Surrogate-model predictions

| Formula | Theory | Remark | Work of separation [J/m²] |
|---|---|---|---|
| tetragonal Ba2Nb5O9 (001)/rhombohedral PdCoO2 (01-12) | ML-estimated r2SCAN+rVV10 | - | 1.83 |
| B2 YAg (111)/bcc Na (111) | ML-estimated r2SCAN+rVV10 | - | 1.18 |
| I41md NbAs(001) on Pm-3m TmTl(100) | ML-estimated r2SCAN+rVV10 | - | 3.19 |
| tetragonal Ti2N (110)/cubic Laves phase PrPt2 (110) | ML-estimated r2SCAN+rVV10 | - | 3.97 |
| Sc (0001) deposited on polar orthorhombic hafnia-structured HfO2 (100) | ML-estimated r2SCAN+rVV10 | this method failed a lab check: a work of adhesion's change between two substrates | 2.44 |
| rhombohedral CdCl2 (0001)/orthorhombic CaSO4 (001) | ML-estimated r2SCAN+rVV10 | - | 0.2 |
| P63/mmc Hf(0001) on P42/mnm GeO2(110) | ML-estimated r2SCAN+rVV10 | this method failed a lab check: work of separation | 3.38 |
| hexagonal Sr (10-10)/cubic Ir (110) | ML-estimated r2SCAN+rVV10 | - | 3.5 |
| fcc Ni (110)/rhombohedral NaErS2 (0001) | ML-estimated r2SCAN+rVV10 | this method failed a lab check: work of separation | 1.07 |
| FeB-type ZrGe (001)/hexagonal Nb2AlC (0001) | ML-estimated r2SCAN+rVV10 | - | 3.91 |
| tetragonal WSi2 (110)/pyrite CoS2 (100) | ML-estimated r2SCAN+rVV10 | - | 2.1 |
| trigonal MgCl2 (0001)/cubic KBr (110) | ML-estimated r2SCAN+rVV10 | - | 0.16 |
| tetragonal BaNb7O9 (001)/tetragonal Ba2ZrO4 (110) | ML-estimated r2SCAN+rVV10 | this method failed a lab check: work of separation | 1.01 |
| rutile IrO2 (110)/hexagonal Cd (0001) | ML-estimated r2SCAN+rVV10 | - | 1.7 |
| monoclinic CoGe (110)/hexagonal Tm (0001) | ML-estimated r2SCAN+rVV10 | - | 3.73 |
| cubic Pd3Sn (111)/tetragonal CuAl2 (110) | ML-estimated r2SCAN+rVV10 | - | 3.06 |
| P63mc GaN(10-10) on Fm-3m KCl(100) | ML-estimated r2SCAN+rVV10 | - | 0.42 |
| P63/mmc Mg(0001) on P63/mmc PtSn(10-10) | ML-estimated r2SCAN+rVV10 | - | 1.65 |
| rhombohedral Ni3S2 (10-11)/cubic LiBr (110) | ML-estimated r2SCAN+rVV10 | this method failed a lab check: work of separation | 0.31 |
| I41/a SrWO4(001) on C2/c BiO2(100) | ML-estimated r2SCAN+rVV10 | - | 0.3 |
| trigonal Ge2Sb2Te5 (0001)/rhombohedral BiI3 (01-12) | ML-estimated r2SCAN+rVV10 | - | 0.21 |
| PbFCl-type LaSF (001)/orthorhombic Bi2TeO5 (100) | ML-estimated r2SCAN+rVV10 | - | 0.49 |
| tetragonal AgAlS2 (101)/orthorhombic SiSe2 (110) | ML-estimated r2SCAN+rVV10 | - | 0.38 |
| rock-salt KI (100)/pyrochlore Ca2Ta2O7 (100) | ML-estimated r2SCAN+rVV10 | - | 0.59 |